Learned estimates of DFT results for possibly hypothetical materials (not simulated directly)

Ba₀.₅Ca₀.₅TiO₃/Ba₀.₅Sr₀.₅TiO₃ interface on CaSn₀.₂₅Ti₀.₇₅O₃(001)
functional: an ML model of a dielectric-dependent hybrid + SOC
remark: this method failed a lab check
conduction band offset E_c(Ba₀.₅Sr₀.₅TiO₃) − E_c(Ba₀.₅Ca₀.₅TiO₃): 0.01 eV

β-(Al₀.₂₅Ga₀.₇₅)₂O₃/β-(Al₀.₆₂₅Ga₀.₃₇₅)₂O₃ interface on β-Ga₂O₃(2̄01)
functional: an ML model of a dielectric-dependent hybrid + SOC
remark: this method failed a lab check
conduction band offset E_c(β-Al₁.₂₅Ga₀.₇₅O₃) − E_c(β-Al₀.₅Ga₁.₅O₃): 0.69 eV

LaAl0.75Y0.25O3/Ba0.5Sr0.5TiO3 on SrTiO3(001)
functional: an ML model of a dielectric-dependent hybrid + SOC
remark: this method failed a lab check
conduction band offset E_c(Ba₀.₅Sr₀.₅TiO₃) − E_c(LaAl₀.₇₅Y₀.₂₅O₃): -2.75 eV

BiYO₃/LaScO₃ interface on SrTiO₃(001)
functional: an ML model of a dielectric-dependent hybrid + SOC
remark: this method failed a lab check
conduction band offset E_c(LaScO₃) − E_c(BiYO₃): 1.50 eV

β-Al₁.₂₅In₀.₂₅Ga₀.₅O₃/β-(Al₀.₂₅Ga₀.₇₅)₂O₃ interface on β-AlIn₀.₂₅Ga₀.₇₅O₃(001)
functional: an ML model of a dielectric-dependent hybrid + SOC
remark: this method failed a lab check
conduction band offset E_c(β-Al₀.₅Ga₁.₅O₃) − E_c(β-Al₁.₂₅In₀.₂₅Ga₀.₅O₃): -0.26 eV

SrTiO₃/Ba₀.₅Pb₀.₅Sn₀.₂₅Ti₀.₇₅O₃ interface on PbTiO₃(001)
functional: an ML model of a dielectric-dependent hybrid + SOC
remark: this method failed a lab check
conduction band offset E_c(Ba₀.₅Pb₀.₅Sn₀.₂₅Ti₀.₇₅O₃) − E_c(SrTiO₃): -0.22 eV

KNbO₃/SrSn₀.₂₅Ti₀.₇₅O₃ interface on BiYO₃(001)
functional: an ML model of a dielectric-dependent hybrid + SOC
remark: this method failed a lab check
conduction band offset E_c(SrSn₀.₂₅Ti₀.₇₅O₃) − E_c(KNbO₃): 0.54 eV

La₀.₅Bi₀.₅LuO₃/BaSnO₃ interface on BaSnO₃(001)
functional: an ML model of a dielectric-dependent hybrid + SOC
remark: this method failed a lab check
conduction band offset E_c(BaSnO₃) − E_c(La₀.₅Bi₀.₅LuO₃): -2.42 eV

β-(Al₀.₂₅Ga₀.₇₅)₂O₃/β-Al₀.₅In₀.₅GaO₃ interface on β-Al₁.₅In₀.₅O₃(001)
functional: an ML model of a dielectric-dependent hybrid + SOC
remark: this method failed a lab check
conduction band offset E_c(β-Al₀.₅In₀.₅GaO₃) − E_c(β-Al₀.₅Ga₁.₅O₃): -0.40 eV

SrHfO₃/NaTa₀.₅Sb₀.₅O₃ interface on GdScO₃(001)
functional: an ML model of a dielectric-dependent hybrid + SOC
remark: this method failed a lab check
conduction band offset E_c(NaTa₀.₅Sb₀.₅O₃) − E_c(SrHfO₃): -1.52 eV

AgTaO₃/LaAl₀.₅Ga₀.₅O₃ interface on SrTiO₃(001)
functional: an ML model of a dielectric-dependent hybrid + SOC
remark: this method failed a lab check
conduction band offset E_c(LaAl₀.₅Ga₀.₅O₃) − E_c(AgTaO₃): 1.75 eV

Ca₀.₅Pb₀.₅HfO₃/NaNbO₃ interface on SrTiO₃(001)
functional: an ML model of a dielectric-dependent hybrid + SOC
remark: this method failed a lab check
conduction band offset E_c(NaNbO₃) − E_c(Ca₀.₅Pb₀.₅HfO₃): -2.08 eV

PbZr₀.₇₅Sn₀.₂₅O₃/La₀.₅Y₀.₅ScO₃ interface on PbSnO₃(001)
functional: an ML model of a dielectric-dependent hybrid + SOC
remark: this method failed a lab check
conduction band offset E_c(La₀.₅Y₀.₅ScO₃) − E_c(PbZr₀.₇₅Sn₀.₂₅O₃): 2.03 eV

β-Al₀.₂₅In₀.₂₅Ga₁.₅O₃/β-Al₀.₅In₀.₅GaO₃ interface on β-Al₀.₅Ga₁.₅O₃(010)
functional: an ML model of a dielectric-dependent hybrid + SOC
remark: this method failed a lab check
conduction band offset E_c(β-Al₀.₅In₀.₅GaO₃) − E_c(β-Al₀.₂₅In₀.₂₅Ga₁.₅O₃): -0.13 eV

KNbO3/CaZr0.75Ti0.25O3 on SrZr0.5Sn0.5O3(001)
functional: an ML model of a dielectric-dependent hybrid + SOC
remark: this method failed a lab check
conduction band offset E_c(CaZr₀.₇₅Ti₀.₂₅O₃) − E_c(KNbO₃): 1.50 eV

SrSnO₃/AgTa₀.₂₅Sb₀.₇₅O₃ interface on CaSnO₃(001)
functional: an ML model of a dielectric-dependent hybrid + SOC
remark: this method failed a lab check
conduction band offset E_c(AgTa₀.₂₅Sb₀.₇₅O₃) − E_c(SrSnO₃): -1.26 eV

NaSbO₃/SrSn₀.₅Ti₀.₅O₃ interface on SrTiO₃(001)
functional: an ML model of a dielectric-dependent hybrid + SOC
remark: this method failed a lab check
conduction band offset E_c(SrSn₀.₅Ti₀.₅O₃) − E_c(NaSbO₃): 2.52 eV

β-(Al₀.₇₅In₀.₂₅)₂O₃/β-(Al₀.₃₇₅Ga₀.₆₂₅)₂O₃ interface on β-Al₀.₅Ga₁.₅O₃(001)
functional: an ML model of a dielectric-dependent hybrid + SOC
remark: this method failed a lab check
conduction band offset E_c(β-Al₀.₇₅Ga₁.₂₅O₃) − E_c(β-Al₁.₅In₀.₅O₃): -0.12 eV

β-Al0.25In0.5Ga1.25O3/β-Al1.5In0.5O3 on β-Ga2O3(001)
functional: an ML model of a dielectric-dependent hybrid + SOC
remark: this method failed a lab check
conduction band offset E_c(β-Al₁.₅In₀.₅O₃) − E_c(β-Al₀.₂₅In₀.₅Ga₁.₂₅O₃): 0.99 eV

AgTaO₃/LaAlO₃ interface on GdScO₃(001)
functional: an ML model of a dielectric-dependent hybrid + SOC
remark: this method failed a lab check
conduction band offset E_c(LaAlO₃) − E_c(AgTaO₃): 1.56 eV

β-(Al₀.₁₂₅Ga₀.₈₇₅)₂O₃/β-Al₀.₅In₀.₅GaO₃ interface on β-Al₀.₇₅Ga₁.₂₅O₃(010)
functional: an ML model of a dielectric-dependent hybrid + SOC
remark: this method failed a lab check
conduction band offset E_c(β-Al₀.₅In₀.₅GaO₃) − E_c(β-Al₀.₂₅Ga₁.₇₅O₃): -0.44 eV

NaTa₀.₅Sb₀.₅O₃/Sr₀.₅Pb₀.₅TiO₃ interface on KTa₀.₅Nb₀.₅O₃(001)
functional: an ML model of a dielectric-dependent hybrid + SOC
remark: this method failed a lab check
conduction band offset E_c(Sr₀.₅Pb₀.₅TiO₃) − E_c(NaTa₀.₅Sb₀.₅O₃): -0.74 eV

KTa₀.₅Sb₀.₅O₃/Sr₀.₅Ca₀.₅Sn₀.₅Ti₀.₅O₃ interface on NdGaO₃(001)
functional: an ML model of a dielectric-dependent hybrid + SOC
remark: this method failed a lab check
conduction band offset E_c(Sr₀.₅Ca₀.₅Sn₀.₅Ti₀.₅O₃) − E_c(KTa₀.₅Sb₀.₅O₃): 0.16 eV

LaAl₀.₂₅Sc₀.₇₅O₃/SrSnO₃ interface on SrTiO₃(001)
functional: an ML model of a dielectric-dependent hybrid + SOC
remark: this method failed a lab check
conduction band offset E_c(SrSnO₃) − E_c(LaAl₀.₂₅Sc₀.₇₅O₃): -2.45 eV